Machine-learning estimates, not calculations

crystal & space group & case & functional & result \\
\hline
Si & - & -2 state of the interstitial C atom, diamond-cubic & surrogate HSE06 & kinetic barrier to long-range diffusion 0.75 eV \\
Ga2O3 & - & -5 state of substitutional Li on the Ga sublattice diffusing with a Ga vacancy, β-phase & surrogate r2SCAN & kinetic barrier to long-range diffusion 1.57 eV \\
GaP & F-43m & interstitial Zr diffusion, zinc-blende, charge 0 & surrogate r2SCAN & hopping barrier for long-range diffusion 1.56 eV \\
AlN & P63mc & interstitial Fe in the +3 charge state, wurtzite & ML-estimated HSE06 & long-range migration barrier 2.11 eV \\
rutile TiO2 & - & mobile interstitial Fe in the +3 charge state & ML-estimated r2SCAN & diffusion barrier 1.19 eV \\
ZnTe & F-43m & W hopping via vacancies, zinc-blende, on Zn's site, paired with a vacancy of Zn, charge 0 & estimated r2SCAN & migration barrier 1.73 eV \\
LaAlO3 & - & Au in interstitial configuration with charge +1, rhombohedral & ML-estimated r2SCAN & kinetic barrier to long-range diffusion 1.21 eV \\
BAs & F-43m & Cr interstitial in charge state +2, zinc-blende & ML-estimated r2SCAN & kinetic barrier to long-range diffusion 2.06 eV \\